Q: What does ML-r2SCAN+rVV10 give for amorphous In77Hf15Zr8 oxide (remark: a learned potential made the glass)?
A: The formation energy is -2.28 eV/atom.

Q: What does ML-HSE06 give for NaSrGd2Y3O5Cl6 in Cm?
A: The formation energy is -2.92 eV/atom.

Q: What does ML-HSE06 give for Cl replacing O (Cl_O) in SrMgTi2O6 in C2/c (remark: further charges may be stable)?
A: The transition level above valence band (+1/0) is 4.04 eV.

Q: What does ML-r²SCAN give for SrOsO3 in Pm-3m (remark: without LO-TO splitting)?
A: The highest zone-center phonon is 614 cm-1.